Estimates for ideal, clean interfaces

When Bi (01-12) (R-3m) deposited on HfO2 (11-1) (P2_1/c) is calculated with estimated r2SCAN+rVV10 (remark: this method failed a lab check: work of separation), the work of separation per unit area is 0.4 J m-2.

We ran estimated r2SCAN+rVV10 on Ama2 Sr2SnS4(010) on Pnma Sr3SiO(001) and found that its work of separation per unit area is 1.6 J m-2.

When Pbam Y4C5(110) on C2/c ZnSiO3(110) is calculated with estimated r2SCAN+rVV10 (remark: this method failed a lab check: work of separation), the work of separation per unit area is 1.9 J m-2.

We ran estimated r2SCAN+rVV10 on P6/mmm ThIr5(10-10) on P-62m Pd2Si(10-10) and found that its work of separation per unit area is 3.8 J m-2.

We ran estimated r2SCAN+rVV10 on CoAl(110) on PbF2(111) (fluorite structure) (remark: this method failed a lab check: a work of adhesion's change between two substrates) and found that its interface separation energy is 1.1 J m-2.

When ThOSe (001) (P4/nmm) deposited on FeSe2 (101) (Pnnm) is calculated with estimated r2SCAN+rVV10, the work of separation per unit area is 1.1 J m-2.

We ran estimated r2SCAN+rVV10 on YRh2 (100) (Fd-3m) deposited on WB2 (0001) (P6_3/mmc) and found that its work of separation per unit area is 4.5 J m-2.

When Cu (100) (Fm-3m) deposited on Pd7Se2 (10-1) (P2_1/c) is calculated with estimated r2SCAN+rVV10, the work of separation per unit area is 3 J m-2.

When WC (11-20) (P-6m2) deposited on Sr2Si (001) (Pnma) is calculated with estimated r2SCAN+rVV10 (remark: this method failed a lab check: work of separation), the work of separation per unit area is 2.2 J m-2.

When P-31m Ta2N(0001) on Pm-3m SrTiO3(100) is calculated with estimated r2SCAN+rVV10 (remark: this method failed a lab check: work of separation), the work of separation per unit area is 3.5 J m-2.

When P-3m1 Sc2C(01-11) on P-3m1 Pr2O2Se(01-11) is calculated with estimated r2SCAN+rVV10 (remark: this method failed a lab check: work of separation), the work of separation per unit area is 1.5 J m-2.

When Fm-3m ScS(100) on P42/n Zr3Ge(100) is calculated with estimated r2SCAN+rVV10, the work of separation per unit area is 1.7 J m-2.